Q: What does ML-r2SCAN+rVV10 give for amorphous Ti<sub>0.65</sub>Bi<sub>0.19</sub>Nb<sub>0.16</sub>O<sub>1.98</sub> (remark: a learned potential made the glass)?
A: The modulus of elasticity is 98 GPa.

Task: estimate the ML-DFT-r2SCAN result for CdLuSb<sub>3</sub>Zn<sub>2</sub>(11-21) (space group P-3m1).
Answer: workfunction 4.33 eV

Task: estimate the ML-HSE06 with spin–orbit coupling result for an In<sub>x</sub>Ga<sub>1−x</sub>As (x = 0.875)/In<sub>x</sub>Al<sub>1−x</sub>P (x = 0.5) heterostructure, pseudomorphic on In<sub>0.375</sub>Ga<sub>0.625</sub>As(001) (remark: this method failed a lab check).
Answer: valence band offset E<sub>v</sub>(In<sub>0.875</sub>Ga<sub>0.125</sub>As) − E<sub>v</sub>(In<sub>0.5</sub>Al<sub>0.5</sub>P) 0.77 eV

Task: estimate the ML-r2SCAN with HSE06's shift result for amorphous Sb<sub>0.3</sub>Te<sub>0.29</sub>Si<sub>0.21</sub>Ga<sub>0.2</sub> (remark: a learned potential made the glass; this method failed a lab check).
Answer: predicted Tauc optical gap 0.53 eV

Task: estimate the ML-DFT-PBEsol result for Cd<sub>2</sub>Ti (space group P-3m1).
Answer: bulk elastic modulus 86 GPa

Q: What does ML-r2SCAN+rVV10 with HSE06 band edges give for ZnSe(111)B with a CaF<sub>2</sub>(111) overlayer, fit 2?
A: The valence band offset E<sub>v</sub>(CaF<sub>2</sub>) − E<sub>v</sub>(ZnSe) is -4.39 eV.

Task: estimate the ML-r2SCAN+rVV10 result for F-43m BP(111)A on P6322 CaTa4O11(11-20) (remark: this method failed a lab check).
Answer: work of separation 1.86 J/m2

Task: estimate the ML-DFT-r2SCAN result for amorphous La<sub>0.63</sub>Hf<sub>0.22</sub>Mg<sub>0.15</sub>O<sub>1.53</sub> (remark: a learned potential made the glass).
Answer: ε<sub>s</sub> 23.5

Q: What does ML-DFT-r2SCAN give for a crystalline Ti<sub>3</sub>MoC<sub>4</sub> gate electrode on a-ZrO<sub>2</sub> (remark: a learned potential made the glass; this method failed a lab check)?
A: The gate electrode EWF is 4.20 eV.

Q: What does ML-DFT-PBEsol give for AgPdSc (space group P4/nmm)?
A: The shear modulus of elasticity is 34.3 GPa.

Q: What does ML-DFT-r2SCAN give for amorphous Fe57P31B12 (remark: a learned potential made the glass)?
A: The density is 6.30 g/cm3.

Q: What does ML-DFT-r2SCAN give for amorphous aluminum lanthanum silicon oxynitride (Al<sub>0.79</sub>La<sub>0.18</sub>Si<sub>0.03</sub>O<sub>0.606</sub>N<sub>0.606</sub>) (remark: a learned potential made the glass)?
A: The ε<sub>s</sub> is 13.2.